Estimates from a network trained on simulations for possibly hypothetical materials.

ML-r²SCAN run on niobium titanium nitride NbTi7N8 [Fm-3m, #225] finished: largest phonon band gap = 160 cm⁻¹
ML-r2SCAN+rVV10 run on La2 Si1 Te1 [R-3m, #166] finished: real permittivity ε′ at 633 nm = 6